Output of a DFT surrogate for materials that may not exist

Sr12CeSm9Be13 (No. 14) | ML-r2SCAN | interband ε2 (1.5 eV): 17.2
Tb3Sn4Mo3Pd3 (No. 149) | ML-r2SCAN | interband ε2 (1.5 eV): 24.6